Machine-learning estimates, not calculations

| crystal | space group | case | method | remark | result |
|---|---|---|---|---|---|
| β-Si3N4 | - | Ti substituting for Si next to Zr substituting for Si | ML-predicted HSE06 | shallow levels aren't counted | (2−/3−) CTL below the CBM 0.26 eV |
| romarchite (SnO) | - | Ti substituting for Sn next to a Cr interstitial | ML-HSE06 | shallow levels aren't counted | (2+/1+) CTL below the CBM 0.11 eV |
| wurtzite GaN | No. 186 | In substituting for Ga next to a Co interstitial | ML-estimated HSE06 | shallow levels aren't counted | (2+/1+) CTL below the CBM 1.88 eV |
| ZnTe | F-43m | Hf on Zn's site next to interstitial H | ML-estimated HSE06 | shallow levels aren't counted | (1+/1−) CTL below the CBM 0.38 eV |
| Hf1 O4 Si1 | No. 141 | Ge substituting for Si next to Nb substituting for Hf | ML-predicted HSE06 | shallow levels aren't counted | (1−/3−) CTL below the CBM 1.17 eV |
| 4H-SiC | - | antisite C on the Si sublattice next to Sb substituting for C | surrogate HSE06 | shallow levels aren't counted | (2+/1+) CTL below the CBM 2.87 eV |
| ordered Hf0.5Zr0.5O2 | No. 7 | B substituting for Hf next to a N interstitial, ordered alloy | surrogate HSE06 | shallow levels aren't counted | (4+/2+) CTL below the CBM 4.28 eV |
| α-quartz SiO2 | No. 154 | Si-site vacancy next to a F interstitial | ML-estimated HSE06 | shallow levels aren't counted | (3−/5−) CTL below the CBM 1.51 eV |
| rutile TiO2 | P42/mnm | Y on Ti's site next to interstitial Ni | estimated HSE06 | shallow levels aren't counted | (0/1−) CTL below the CBM 0.6 eV |
| rutile SnO2 | - | Mg substituting for Sn next to N substituting for O | ML-predicted HSE06 | shallow levels aren't counted | donor ionization energy (1+/0) 0.99 eV |
| C | No. 227 | Cl interstitial next to a F interstitial | estimated HSE06 | shallow levels aren't counted | (0/1−) CTL below the CBM 1.16 eV |
| tungstenite (WS2) | No. 194 | Ag substituting for W next to Si substituting for W | ML-estimated HSE06 | shallow levels aren't counted | (2−/3−) CTL below the CBM 0.25 eV |
| bixbyite Sc2O3 | - | Li substituting for Sc next to Na substituting for Sc | ML-estimated HSE06 | shallow levels aren't counted | (2−/3−) CTL below the CBM 3.66 eV |
| monoclinic ZrO2 | - | Ge substituting for Zr next to P substituting for O | surrogate HSE06 | shallow levels aren't counted | (7+/5+) CTL below the CBM 4.16 eV |
| alpha-quartz GeO2 | - | W substituting for Ge next to a Cu interstitial | ML-predicted HSE06 | shallow levels aren't counted | (0/1−) CTL below the CBM 0.94 eV |
| alpha-Al2O3 | R-3c | Ti on Al's site next to interstitial Na | estimated HSE06 | shallow levels aren't counted | donor ionization energy (1+/0) 2.65 eV |